Estimated by a model fitted to DFT

compound  functional  remark  work of separation [J/m²]
Pnma SrRuO₃(010) deposited on P4̄m2 AlGaAs₂(100) [zincblende (110)]  estimated r2SCAN+rVV10  this method failed a lab check: work of separation  1.6
R3̄m Y₂C(101̄4) deposited on Fd3̄m LiGa(111)  estimated r2SCAN+rVV10  -  1.4
P4/mbm Hf₃Si₂(100) deposited on Pm3̄m MgPd(100)  estimated r2SCAN+rVV10  -  4.1
P6/mmm BaAg₅(112̄1) deposited on Fm3̄m Pb(100)  estimated r2SCAN+rVV10  -  1.2
P6̄m2 TaN(101̄1) deposited on Fm3̄m TiN(100)  estimated r2SCAN+rVV10  -  2.8
Fm3̄m Cu(100) deposited on P3̄m1 ThCu₂P₂(0001)  estimated r2SCAN+rVV10  this method failed a lab check: work of separation  2
Fm3̄m NdS(100) deposited on I4₁/amd BaCu₂O₂(001)  estimated r2SCAN+rVV10  this method failed a lab check: work of separation  1.7
I4/mmm NbPd₃(001) deposited on Pm3̄m BaSnO₃(100)  estimated r2SCAN+rVV10  this method failed a lab check: work of separation  2.8
P6/mmm SrAg₅(101̄0) deposited on P6₃/mmc InSe(0001)  estimated r2SCAN+rVV10  this method failed a lab check: work of separation  0.8
F4̄3m GaAs(110) deposited on P3̄m1 SrMg₂Sb₂(0001)  estimated r2SCAN+rVV10  -  0.7
film of Pd(001) on ζ-Fe2N-structured W₂C(101)  estimated r2SCAN+rVV10  this method has passed no lab check, and failed one on pairs that react  4.4
P6₃/mmc C(0001) deposited on R3m GeTe(112̄0)  estimated r2SCAN+rVV10  this method failed a lab check: work of separation  0.3
Pm3̄m ThTe(100) deposited on P6₃/mmc Pt₂Si₃(0001)  estimated r2SCAN+rVV10  -  3.9
Pm-3n V3Si(100) on Fd-3m NdPt2(111)  estimated r2SCAN+rVV10  -  3.7
film of TiN(001) on orthorhombic perovskite-structured SrHfO₃(001)  estimated r2SCAN+rVV10  this method failed a lab check: a work of adhesion's change between two substrates  1.2
P6₃/mmc Ru(101̄1) deposited on Pm3̄m ScPt₃(111)  estimated r2SCAN+rVV10  -  4.8
I4/mmm VNi₃(001) deposited on Immm CsS(011)  estimated r2SCAN+rVV10  this method failed a lab check: work of separation  1.5
Fm-3m TiC(100) on I-42m Ag2BaGeS4(001)  estimated r2SCAN+rVV10  this method failed a lab check: work of separation  0.8
film of Sb(0001) on TiSi-terminated Mn5Si3-structured Ti₅Si₃(101̄1)  estimated r2SCAN+rVV10  this method has passed no lab check, and failed one on pairs that react  1.5
film of Sr(111) on fluorite-structured ThO₂(111)  estimated r2SCAN+rVV10  this method failed a lab check: a work of adhesion's change between two substrates  0.6
P6₃/mmc MoTe₂(0001) deposited on F4̄3m SiC(100)  estimated r2SCAN+rVV10  -  1.4
Pnma NiGe(001) deposited on R3̄m Ba₂NF(0001)  estimated r2SCAN+rVV10  this method failed a lab check: work of separation  0.8
Pm-3m LaB6(111) on R-3 CrGeTe3(0001)  estimated r2SCAN+rVV10  this method failed a lab check: work of separation  0.5
Im3̄m Ta(110) deposited on R3̄m RbSmSe₂(0001)  estimated r2SCAN+rVV10  this method failed a lab check: work of separation  0.3